# Estimates from a network trained on simulations (not first-principles results)

compound; method; remark; work of separation [J m⁻²]
Na2Te (111) [Fm-3m]/CdS (10-10) [P6_3mc] junction; ML-r2SCAN+rVV10; this method failed a lab check; 0.49
Ca3BiN (100) [Pm-3m]/Rb2Se3 (010) [Cmc2_1] junction; ML-r2SCAN+rVV10; this method failed a lab check; 0.88
Ti2AlN (0001) [P6_3/mmc]/CaPtF6 (12-32) [R-3] junction; ML-r2SCAN+rVV10; this method failed a lab check; 6.37
Sn (110) [I4_1/amd]/Bi2Se3 (0001) [R-3m] junction; ML-r2SCAN+rVV10; this method failed a lab check; 0.37